crystal	space group	system	functional	result
CdZn4S4Se	C2/c	-	ML-r2SCAN+rVV10 and r2SCAN	hole polaron effective mass 0.98 m_0
rhombohedral La2OSeF2	R-3m, no. 166	(10-17) facet	ML-r²SCAN	half the trace of the surface stress tensor (tensile positive) 1.17 N/m
tetragonal BiZnNa	P4/nmm, no. 129	-	ML-r2SCAN+rVV10	D(E_F) 0.101 per eV per atom
tetragonal Sn2MnO6	P42/mnm, no. 136	for T = 300 K	ML-r2SCAN+U	phonon frequency below which 50% of the heat is carried 87.6 cm^-1